ML estimates.

1. orthorhombic PbReO₄ (No. 63), neutral point defect V(O), O-rich growth conditions: ML-r2SCAN formation energy E_f 3.6 eV
2. orthorhombic ZnTi₅O₁₁ (No. 62), neutral point defect V(Ti), Ti-rich growth conditions: ML-r2SCAN formation energy E_f 13.0 eV
3. Na16AlCu3Sb8Au4 (I-42d), neutral Au vacancy, Au-rich: ML-r²SCAN+rVV10 formation energy E_f 1.1 eV
4. cubic SrPdAu₄ (No. 216), neutral point defect V(Au), Au-rich growth conditions: ML-r2SCAN formation energy E_f 0.6 eV
5. orthorhombic Cu₇O (No. 28), neutral point defect V(Cu), Cu-rich growth conditions: ML-r2SCAN formation energy E_f 0.4 eV
6. orthorhombic Ca₇Tl₃N₂ (No. 65), neutral point defect V(Ca), Ca-rich growth conditions: ML-r2SCAN formation energy E_f 2.1 eV
7. trigonal In₂SnO₂ (No. 147), neutral point defect V(Sn), Sn-rich growth conditions: ML-r2SCAN formation energy E_f 1.0 eV
8. Mn6Ga2N (P4/mmm), neutral N vacancy, N-rich: ML-r2SCAN formation energy E_f 1.7 eV
9. hexagonal Nb₂AlN₆ (No. 191), neutral point defect V(Nb), Nb-rich growth conditions: ML-r2SCAN formation energy E_f 4.7 eV
10. fluorite-type PtIn₂, neutral point defect V(Pt), Pt-rich growth conditions: ML-r2SCAN formation energy E_f 2.0 eV
11. tetragonal In₂GeTe (No. 122), neutral point defect V(In), In-rich growth conditions: ML-r²SCAN+rVV10 formation energy E_f 2.2 eV
12. MgV4O8 (Pm), neutral Mg vacancy, Mg-rich: ML-r²SCAN+U formation energy E_f 4.4 eV
13. cubic Zr₃Ge (No. 223), neutral point defect V(Zr), Zr-rich growth conditions: ML-r2SCAN formation energy E_f 1.5 eV
14. rhombohedral YSb₃Se₆ (No. 166), neutral point defect V(Sb), Sb-rich growth conditions: ML-r²SCAN+rVV10 formation energy E_f 1.7 eV
15. orthorhombic YSc₅Pd₆ (No. 65), neutral point defect V(Sc), Sc-rich growth conditions: ML-r2SCAN formation energy E_f 2.1 eV
16. rhombohedral Sc₁₃Ta₃Ti₃CuTe₃ (No. 166), neutral point defect V(Cu), Cu-rich growth conditions: ML-r2SCAN formation energy E_f 1.5 eV
17. monoclinic Cd₂Be₂TeSe₃ (No. 5), neutral point defect V(Se), Se-rich growth conditions: ML-r²SCAN+rVV10 formation energy E_f 3.1 eV
18. monoclinic VCo₂B (No. 14), neutral point defect v(B), B-rich growth conditions: ML-r2SCAN formation energy E_f 2.3 eV
19. Sc3Co5B2 (P4/mbm), neutral Co vacancy, Co-rich: ML-r2SCAN formation energy E_f 1.5 eV
20. B2Se3 (P61), neutral Se vacancy, Se-rich: ML-r²SCAN+rVV10 formation energy E_f 2.8 eV
21. monoclinic Sc₅TiSbWO₁₅ (No. 9), neutral point defect V(O), O-rich growth conditions: ML-r2SCAN formation energy E_f 3.1 eV
22. monoclinic LaSe₃ (No. 11), neutral point defect V(Se), Se-rich growth conditions: ML-r²SCAN+rVV10 formation energy E_f 0.3 eV
23. hexagonal Tc₄Hf₃Ga (No. 187), neutral point defect V(Ga), Ga-rich growth conditions: ML-r2SCAN formation energy E_f 3.0 eV
24. InPd3Si4 (P21/m), neutral Si vacancy, Si-rich: ML-r2SCAN formation energy E_f 0.5 eV